Estimates, from a fitted model

For each compound: ML-estimated band gap [electron volts]; ML-estimated bulk modulus [GPa]
Mn1.5Cd0.5HgI4 2.89, 18.5
BaLa₂Se₄ 2.19, 55
Ce(AlS2)3 2.39, 52
Sr₄V₂(Ir₂O₇)₃ 0.29, 139
Sr₂YSbO₆ 4.14, 144
Na₂CuSbSe₃ 1.40, 25.6
BaBi2C2O8 3.50, 60
As₂BiErO₈ 3.74, 120
Cs2HgBi3.6La0.4S8 (P-1) 1.55, 29.2
SbAsS₃ 1.94, 22.0
K₀.₅Li₀.₅FeP₂O₇ 2.62, 62
Ba₃Mg₄Te₇ 2.55, 33.9
Zn₃I₂ 2.79, 23.6
Rb₄SrSe₃ 2.79, 18.7
monoclinic Cs₂ZnSi₂S₆ (Cc) 4.02, 19.5
MoRuS₄ 1.11, 65
ZrSn₇S₁₆ 1.90, 33.5
HgCl₀.₃Br₀.₇ 2.80, 17.2
SbBrO 2.99, 25.0
LiLaSnS4 2.53, 43.1
BaCrIO2 2.27, 50
K₃AlTe₃ 2.76, 15.1
Cs₂Zn₃S₄ 3.98, 31.2
Na0.58Li0.42AsS2 2.16, 23.1
hexagonal TeMo₂O₃ (P6₃/mmc) 1.24, 88
EuYAgSe₃ 1.79, 50
cubic Cs₁.₉₇K₀.₀₃AgBiBr₆ (Fm3̄m) 2.13, 23.7
Zn0.94Ga0.06P0.05Se0.95 2.44, 64
Lu2.25Tm12.75S22 2.56, 76
Be2SnSe4 1.94, 45.9
Li₂Sn₀.₈Ti₀.₂O₃ 4.50, 103
Pb0.4Sn0.3Se0.7Te0.6 0.49, 32.3